Machine-learning estimates for known or invented materials.

When amorphous Si82Ca18 oxynitride with 10% N is calculated with ML-r²SCAN with HSE06's shift (remark: a learned potential made the glass; this method failed a lab check), the estimated Tauc gap is 6.18 eV.
We ran ML-r²SCAN on Ta4MoCr [P4/mmm] and found that its formation energy is -0.02 eV per atom.
We ran ML-r²SCAN+rVV10 on Au(001) deposited on TaSi2(10−11) (remark: this method failed a lab check) and found that its interfacial work of separation is 2.85 J/m2.
We ran ML-HSE06 on a-Si-Ti-Mg-O-N (cation ratio Si:Ti:Mg = 82:9:9, N/(N+O) = 0.06) (remark: a learned potential made the glass) and found that its estimated bandgap with tail states is 3.94 eV.
We ran ML-r²SCAN on a (023) slab of MgCoIn2 [Cmcm] and found that its surface energy σ is 0.86 J/m2.
When an AlRe gate electrode on amorphous Al2O3 is calculated with ML-r²SCAN (remark: a learned potential made the glass; this method failed a lab check), the Φ_m,eff is 3.82 eV.
We ran ML-r²SCAN on Mn4Fe3Bi2 [P-1] and found that its elastic shear modulus is 27.8 GPa.
We ran ML-r²SCAN+rVV10 on V2GaC(0001) [P63/mmc] on a GeTe(111) [Fm-3m] substrate (remark: this method failed a lab check) and found that its interfacial work of separation is 2.88 J/m2.
When a C atom occupying a N lattice site (C_N) in ScAl7N8 [Cm] is calculated with ML-r²SCAN with HSE06 band edges (remark: further charges may be stable), the (0/1-) level relative to the valence band maximum is 1.96 eV.
When Ca in hcp Co at 650 K is calculated with ML-r²SCAN, the free energy of solute segregation to grain boundaries is -1.36 eV.
When Hf6Sc2Zn6Se3N12 [Pc] is calculated with ML-HSE06, the electronic dielectric constant is 6.75.
We ran ML-r²SCAN and HSE06 on Ba2La2Si4O13 [C2/c] and found that its low-frequency dielectric constant is 11.2.
When a crystalline WLaN2 gate electrode on amorphous HfO2 is calculated with ML-r²SCAN (remark: a learned potential made the glass; this method failed a lab check), the Φ_m,eff is 3.62 eV.
When a-NbSiOx (Nb:Si = 71:29) is calculated with ML-r²SCAN+rVV10 (remark: a learned potential made the glass), the volumetric mass density is 3.57 g/cm³.
When a-C–Te–H (21 at.% C, 27 at.% Te and 52 at.% H, mass density 2.086 g cm⁻³) is calculated with ML-r²SCAN+rVV10 (remark: a learned potential made the glass), the Young's modulus is 50.4 GPa.
When Nb on Zr's site in SrZr4(PO4)6 [R-3] is calculated with ML-HSE06 (remark: further charges may be stable), the (1+/0) level relative to the valence band maximum is 3.96 eV.